Output of a DFT surrogate (not first-principles results).

CdCr2SnO6 (R3) was studied in ML-r²SCAN+U, where its ferromagnetic stabilization energy relative to the lowest competing magnetic order equals -2 meV per magnetic atom.